Estimated by a model fitted to DFT

| Formula | Symmetry | Case | Theory | Result |
|---|---|---|---|---|
| bixbyite In2O3 | Ia-3 | W atom occupying an In site next to a K atom at an interstitial site | ML-estimated HSE06 | complex binding energy, W_In(+3) + K_i(+1) + 2 e⁻ → W_In–K_i(+2) -0.58 eV |
| molybdenite (MoS2) | P63/mmc | Cu replacing a Mo atom paired with a Ni_Mo substitution | estimated HSE06 | pair binding energy (Cu_Mo(-1) + Ni_Mo(-1) → Cu_Mo–Ni_Mo(-2)) 0.41 eV |
| zinc-blende InP | - | vacant In site immediately neighbouring one Cl atom in an interstitial position | surrogate HSE06 | complex binding energy for total charge -1 2.08 eV |
| zircon-type HfSiO4 | - | single P atom replacing O and the La_Si substitutional defect side by side | ML-estimated HSE06 | reaction energy gain for La_Si(+1) + P_O(+5) → La_Si–P_O(+6) 4.31 eV |
| diamond-cubic Ge | - | Te_Ge substitution beside Cl substituting for Ge | estimated HSE06 | neutral-state association energy 1.99 eV |
| θ-Al2O3 | - | nearest-neighbour pair of the N_O substitutional defect and W at a site normally held by Al | ML-HSE06 | charge-conserving binding energy for N_O(0) + W_Al(+2) → N_O–W_Al(+2) 2.28 eV |
| HfZrO4 | Pc | nearest-neighbor pair of an extra, interstitial K atom and substitutional C on the Hf sublattice, an ordered alloy | ML-estimated HSE06 | binding energy associated with C_Hf(-4) + K_i(-1) → C_Hf–K_i(-5) 2.34 eV |
| monoclinic HfO2 | P21/c | Ba_Hf-V_Hf pair | ML-HSE06 | complex binding energy for total charge -4 1.51 eV |
| 4H-SiC | - | fluorine substituting for carbon next to a manganese interstitial | ML-predicted HSE06 | binding energy (positive if they attract) (F_C(+1) + Mn_i(0) → F_C–Mn_i(+1)) 1.73 eV |
| β-Ga2O3 | - | 1NN complex of the Li interstitial with an extra Na atom between lattice sites | ML-estimated HSE06 | binding energy (Fermi level at mid-gap) -0.19 eV |
| silicon | - | Au_Si-Sn_Si pair | ML-estimated HSE06 | complex binding energy with E_F at mid-gap 0.22 eV |
| SiGe, ordered as zinc blende (the real alloy is random) | - | first-neighbour pair formed by one Sn atom in place of a host Ge atom and Pt substituting for Si | ML-estimated HSE06 | binding energy (positive if they attract) (Pt_Si(-1) + Sn_Ge(0) → Pt_Si–Sn_Ge(-1)) 0.2 eV |
| InGaZnO4 | P2/m | complex of Ta substituting for Zn and substitutional W on the Zn site at nearest-neighbour separation, an ordered alloy | surrogate HSE06 | binding energy (positive if they attract) (between neutral defects) 0 eV |
| tetragonal SrTiO3 | - | F_i interstitial beside a beryllium atom at an interstitial site | estimated HSE06 | binding energy (attraction positive) for Be_i(+2) + F_i(0) → Be_i–F_i(+2) 0.17 eV |
| rutile TiO2 | - | one C atom in place of a host Ti atom directly beside a vacancy left by a missing O atom | ML-estimated HSE06 | neutral-state association energy 0.88 eV |
| wurtzite GaN | - | Nb at a site normally held by Ga adjacent to an interstitial N atom | surrogate HSE06 | binding energy (positive if they attract) (between neutral defects) 2.04 eV |
| c-BN | - | Ga_B-Fe_i complex | estimated HSE06 | binding energy (positive if they attract) (Fermi level at the valence band's top) 0.24 eV |
| zinc-blende GaAs | - | Si_As-Ta_Ga complex | ML-predicted HSE06 | neutral binding energy 1.41 eV |
| diamond | - | complex of silver on the carbon site and chlorine replacing a carbon atom | ML-HSE06 | binding energy (positive if they attract) (Ag_C(-1) + Cl_C(+1) → Ag_C–Cl_C(0)) 5.67 eV |
| wurtzite AlN | P63mc | Cr interstitial and a single La atom replacing Al side by side | ML-predicted HSE06 | binding energy (positive if they attract) (Fermi level at the conduction band's bottom) 0.67 eV |
| 2H-WSe2 | P63/mmc | first-neighbour pair formed by interstitial O and one Te atom in place of a host Se atom | ML-estimated HSE06 | E_B (neutral) 0.05 eV |
| fluorite CeO2 | - | complex of a Cu interstitial and interstitial N | ML-estimated HSE06 | binding energy (positive if they attract) (between neutral defects) 1.95 eV |
| bulk 2H-WS2 | - | one Hf atom in place of a host W atom with Ge substituting for W as its nearest neighbour | ML-estimated HSE06 | binding energy for Ge_W(-1) + Hf_W(-1) → Ge_W–Hf_W(-2) 0 eV |
| tetragonal GeO2 | - | vacant O site paired with an extra, interstitial Fe atom | ML-estimated HSE06 | binding energy of the pair in charge state 0 1.48 eV |